Ra3La4O9 in P3
functional: ML-r²SCAN
predicted gap slope with log volume: -1.33 eV

Sc3GaO6 in Ia-3
functional: ML-r²SCAN
predicted gap slope with log volume: -4.76 eV